Surrogate-model predictions

Compound, Theory, Remark, Interfacial work of separation [J m⁻²]
Pd2Si (10-10) deposited on TiSe (10-10), ML-r²SCAN+rVV10, -, 1.92
HoRh (100) deposited on WC (11-20), ML-r²SCAN+rVV10, -, 4.42
HfB2 (11-20) deposited on Cu (100), ML-r²SCAN+rVV10, -, 3.79
P63mc InN(0001)B on Pmn21 Cu2ZnSiS4(010), ML-r²SCAN+rVV10, -, 1.12
Cmcm CrB(111) on Fm-3m PrN(100), ML-r²SCAN+rVV10, this method failed a lab check: work of separation, 1.77
Pm-3m ZrRh3(100) on Pnma CaZrO3(010), ML-r²SCAN+rVV10, this method failed a lab check: work of separation, 2.54
TmN (100) deposited on Al4CO4 (010), ML-r²SCAN+rVV10, -, 0.65
Pd7Se2 (001) deposited on Nb3Sn (100), ML-r²SCAN+rVV10, -, 4.38
Cu (100) deposited on YNi2 (100), ML-r²SCAN+rVV10, -, 3.54
Ta3B2 (111) deposited on Pt2Ge (10-10), ML-r²SCAN+rVV10, -, 4.5
P42/mnm RuO2(110) on Im-3 CoSb3(110), ML-r²SCAN+rVV10, this method failed a lab check: work of separation, 1.82
P6/mmm NbB2(10-11) on Fm-3m Al(100), ML-r²SCAN+rVV10, -, 2.39
hexagonal CdSe (11-20) deposited on ZnCO3 (10-14), ML-r²SCAN+rVV10, -, 0.28
Ti5Si3 (10-10) deposited on VH2 (110), ML-r²SCAN+rVV10, -, 4.41
I4/mmm ZrAl3(001) on Pm-3n Mo3Ge(100), ML-r²SCAN+rVV10, -, 3.58
ThP (100) deposited on Hf (0001), ML-r²SCAN+rVV10, -, 2.55
LaCuO3 (01-12) deposited on Cr (100), ML-r²SCAN+rVV10, -, 6.05
ThNi2 (10-10) deposited on Pt3Si (10-1), ML-r²SCAN+rVV10, -, 3.83
ZrCl2 (0001) deposited on MgF2 (110), ML-r²SCAN+rVV10, -, 0.23
β-W (110) deposited on Pb3O4 (100), ML-r²SCAN+rVV10, this method failed a lab check: work of separation, 3.22
ilmenite-type CaSnO3 (01-12) deposited on AgGaS2 (101), ML-r²SCAN+rVV10, -, 0.97
La(001) on NaCl(110) (rock salt structure), ML-r²SCAN+rVV10, this method failed a lab check: a work of adhesion's change between two substrates, 0.59
YMg (100) deposited on NbIr3 (110), ML-r²SCAN+rVV10, -, 4.94
Sc3InN (100) deposited on TiTc (110), ML-r²SCAN+rVV10, -, 3.42
Fm-3m YB12(111) on Fd-3m LaPt2(111), ML-r²SCAN+rVV10, -, 4.36
MgSiAs2 (101) deposited on ZnAl2Te4 (100), ML-r²SCAN+rVV10, -, 0.65
Tm (10-11) deposited on Pt6Si5 (001), ML-r²SCAN+rVV10, -, 4.27
Nb (110) deposited on K2SO4 (001), ML-r²SCAN+rVV10, this method failed a lab check: work of separation, 0.48
P63/mmc Co(10-10) on Pm-3n V3Ge(100), ML-r²SCAN+rVV10, -, 4.08
Pm-3m ThTe(110) on Pbcn W2C(010), ML-r²SCAN+rVV10, -, 3.46
HoRh (110) deposited on CuCl (110), ML-r²SCAN+rVV10, this method failed a lab check: work of separation, 1.97
Sc2C (0001) deposited on Ca3GeO (110), ML-r²SCAN+rVV10, this method failed a lab check: work of separation, 1.54